N4Sc2Ti3 in P-3m1
functional: ML-r²SCAN
DOS(E_F) (with SOC): 0.395 per eV per atom